# ML estimates for known or invented materials (not calculations)

formula	space group	functional	remark	result
F₂Se₂S	R3̄m	ML-r2SCAN and r2SCAN+rVV10	-	electronic permittivity 6.4
Y₃Bi on ZrO₂	-	ML-DFT-r2SCAN	a learned potential made the glass; this method failed a lab check	effective work function 3.5 eV
CuTlSe2	I-42d	ML-DFT-r2SCAN	-	electronic permittivity by r2SCAN 18
Cmcm Pd3Te2(010) on Fd-3m ZnGa2O4(110)	-	ML-r2SCAN+rVV10	this method failed a lab check	work of separation 0.9 J/m²